| crystal | symmetry | method | estimated energy gap [eV] |
|---|---|---|---|
| WSb14O24 | P1, No. 1 | ML-HSE06 | 3.46 |